Machine-learning estimates, not calculations

According to ML-predicted HSE06, K on Hf's site next to La on Zr's site in HfZrO4 [Pc] (an ordered alloy) (remark: shallow levels aren't counted) has a transition level above valence band (-2/-4) of 1.91 eV.

According to surrogate HSE06, Be on C's site next to S on C's site in 4H-SiC [P63mc] (remark: shallow levels aren't counted) has an energy of the +1/0 transition above the valence band top of 0.75 eV.

At the ML-estimated HSE06 level, the C_O-S_O complex in θ-Al2O3 [C2/m] (remark: shallow levels aren't counted) shows a -1/-2 thermodynamic level (from VBM) of 4.86 eV.

According to estimated HSE06, the Zn_Si-Na_i complex in α-quartz SiO2 [P3221] (remark: shallow levels aren't counted) has a transition level above valence band (0/-1) of 1.74 eV.